Machine-learning estimates, not calculations

formula; case; method; result
cuprite Cu2O; nearest-neighbor pair of an O vacancy and substitutional Al on the Cu sublattice; ML-predicted HSE06; binding energy of the pair in charge state +2 -0.35 eV
sinoite (Si2N2O); O substituting for N next to one Zn atom in place of a host Si atom; ML-estimated HSE06; binding energy of the complex formed via O_N(+1) + Zn_Si(0) → O_N–Zn_Si(+1) 1.14 eV